ML estimates for real and hypothetical materials:

Calculations on rhombohedral Ag$_{2}$Au$_{3}$In (R$\bar{3}$) with ML-r2SCAN yield a bulk modulus B of 119 GPa.

With ML-r2SCAN+U, we obtain for YMoTe4 (P2/c) an estimated band-gap energy of 0.00 eV.